* crystalline MoZrN2 on amorphous HfO2 with 7 O/nm² between them: ML-r²SCAN (remark: a learned potential made the glass; this method failed a lab check) effective work function 4.8 eV